Estimated by a model fitted to DFT

With estimated r²SCAN+rVV10, we obtain for the hafnium nitride (110)–barium(110) interface (remark: this method has passed no lab check, and failed one on pairs that react) a work of separation of 2.1 J/m². Calculations on the MAX-phase V₂GaC(0001)/rock-salt magnesium oxide (100) interface with estimated r²SCAN+rVV10 (remark: this method failed a lab check: work of separation) yield a work of separation of 0.9 J/m². With estimated r²SCAN+rVV10, we obtain for the cubic SrTl(110)/Pu2C3-type yttrium sesquicarbide (110) interface a work of separation of 1.6 J/m². Calculations on the bcc molybdenum(100)/tetragonal copper dialuminide (211) interface with estimated r²SCAN+rVV10 yield a work of separation of 4.1 J/m². Calculations on the lithium tantalate (112̄0)–antimony(0001) interface with estimated r²SCAN+rVV10 (remark: this method failed a lab check: a work of adhesion's change between two substrates) yield a work of separation of 0.3 J/m². Calculations on the hexagonal Nb₃Se₄(101̄0)/monoclinic niobium diantimonide (001) interface with estimated r²SCAN+rVV10 yield a work of separation of 1.6 J/m². With estimated r²SCAN+rVV10, we obtain for Fm-3m Co(100) on P63/mmc GaS(0001) (remark: this method failed a lab check: work of separation) a work of separation of 0.9 J/m². Calculations on the scheelite-type SrZnF₄(101)/tetragonal strontium molybdate (101) interface with estimated r²SCAN+rVV10 yield a work of separation of 1.4 J/m². With estimated r²SCAN+rVV10, we obtain for the rhombohedral AgScO₂(011̄2)/4H silicon carbide (101̄0) interface a work of separation of 2.3 J/m². With estimated r²SCAN+rVV10, we obtain for Cmcm CrB(010) on P6/mmm YCo5(10-10) a work of separation of 4.7 J/m². Calculations on the L12 HfIr₃(111)/hexagonal rhenium(0001) interface with estimated r²SCAN+rVV10 yield a work of separation of 6.4 J/m². Calculations on the cubic cobalt monosilicide (110)/γ-Sr₂GeSe₄(010) interface with estimated r²SCAN+rVV10 (remark: this method failed a lab check: work of separation) yield a work of separation of 0.8 J/m². With estimated r²SCAN+rVV10, we obtain for the scheelite-type CaZnF₄(101)/fluorite calcium fluoride (111) interface a work of separation of 0.7 J/m². With estimated r²SCAN+rVV10, we obtain for the tetragonal titanium aluminide (101)/orthorhombic chrome carbide (001) interface a work of separation of 4.3 J/m². Calculations on P6/mmm BaAg5(11-21) on P63/m Nb3Se4(10-10) with estimated r²SCAN+rVV10 yield a work of separation of 1.2 J/m². With estimated r²SCAN+rVV10, we obtain for the rock-salt lithium hydride (100)/rhombohedral Sb₂TeSe₂(0001) interface a work of separation of 0.3 J/m². With estimated r²SCAN+rVV10, we obtain for the hexagonal beryllium(101̄1)/β-TeO₃(112̄0) interface (remark: this method failed a lab check: work of separation) a work of separation of 6.1 J/m². Calculations on the cubic zirconium dodecaboride (100)/rock-salt sodium iodide (100) interface with estimated r²SCAN+rVV10 (remark: this method failed a lab check: work of separation) yield a work of separation of 0.4 J/m². Calculations on the cubic ScAuSn(100)/cubic strontium telluride (100) interface with estimated r²SCAN+rVV10 yield a work of separation of 1.2 J/m². Calculations on Pm-3m RuAl(111) on P6/mmm TaB2(0001) with estimated r²SCAN+rVV10 yield a work of separation of 5.3 J/m². Calculations on the lanthanum hexaboride (111)–rhodium(001) interface with estimated r²SCAN+rVV10 (remark: this method has passed no lab check, and failed one on pairs that react) yield a work of separation of 3.4 J/m². Calculations on R-3m B13C2(01-12) on Im-3m Ra(110) with estimated r²SCAN+rVV10 yield a work of separation of 2.2 J/m². Calculations on the antifluorite magnesium silicide (110)/hexagonal zinc oxide (101̄0) interface with estimated r²SCAN+rVV10 yield a work of separation of 1.5 J/m². With estimated r²SCAN+rVV10, we obtain for the tetragonal tribarium silicate (112)/antiperovskite potassium auride oxide (110) interface a work of separation of 1.2 J/m². Calculations on the C49 zirconium disilicide (001)/tetragonal copper dialuminide (211) interface with estimated r²SCAN+rVV10 yield a work of separation of 2.3 J/m². With estimated r²SCAN+rVV10, we obtain for the monoclinic molybdenum dioxide (100)/hexagonal zirconium(101̄0) interface a work of separation of 3.7 J/m². With estimated r²SCAN+rVV10, we obtain for I41/amd WB(112) on P-3m1 BaMg2P2(10-11) (remark: this method failed a lab check: work of separation) a work of separation of 1.3 J/m². Calculations on the α-BiNbO₄(010)/hexagonal Al₅C₃N(0001) interface with estimated r²SCAN+rVV10 yield a work of separation of 0.6 J/m². Calculations on Pm-3m Pd3Sn(110) on Pm-3m SrHg(111) with estimated r²SCAN+rVV10 yield a work of separation of 2.4 J/m². Calculations on the rhombohedral RbHoO₂(0001)/rhombohedral zirconium dichloride (0001) interface with estimated r²SCAN+rVV10 yield a work of separation of 0.2 J/m². Calculations on the hexagonal Pd₂Ge(101̄0)/monoclinic Ta₂Te₃(201̄) interface with estimated r²SCAN+rVV10 yield a work of separation of 1.1 J/m². Calculations on the hexagonal niobium nitride (101̄1)/rock-salt thorium monoselenide (100) interface with estimated r²SCAN+rVV10 yield a work of separation of 2 J/m².